Approximate values from a learned model.

Calculations on MnCo7 (space group P-6m2) with ML-r2SCAN meta-GGA yield a ρ × λ (best axis) of 7 ×10⁻¹⁶ Ω m².